Output of a DFT surrogate

Formula; Functional; Remark; Interfacial work of separation [J m⁻²]
Cu(001) deposited on TiSi-terminated Ti₅Si₃(101̄1); ML-r²SCAN+rVV10; this method failed a lab check; 3.23
Mo(110) deposited on RuO₂(110); ML-r²SCAN+rVV10; this method failed a lab check; 3.98
Pt(001) deposited on B-terminated TiB₂(0001); ML-r²SCAN+rVV10; this method failed a lab check; 4.88
Mo(110) deposited on B-terminated NbB₂(0001); ML-r²SCAN+rVV10; this method failed a lab check; 5.53
Ni(001) on CdF2(110) (fluorite structure); ML-r²SCAN+rVV10; this method failed a lab check; 1.45
Bi(0001) deposited on Hf-terminated SrHfO₃(101); ML-r²SCAN+rVV10; this method failed a lab check; 0.45
Nb(110) deposited on Pd₂Si(101̄1); ML-r²SCAN+rVV10; this method failed a lab check; 3.58
Rh(111) on SrHfO3(001) (orthorhombic perovskite structure); ML-r²SCAN+rVV10; this method failed a lab check; 1.57
Cu(001) deposited on Ti-terminated Ti₅Si₃(0001); ML-r²SCAN+rVV10; this method failed a lab check; 3.28
Ta(110) deposited on MoO₂(010); ML-r²SCAN+rVV10; this method failed a lab check; 3.75
Rh(001) deposited on Ni₂B(101); ML-r²SCAN+rVV10; this method failed a lab check; 4.82
V(110) deposited on C-terminated MoC(0001); ML-r²SCAN+rVV10; this method failed a lab check; 6.59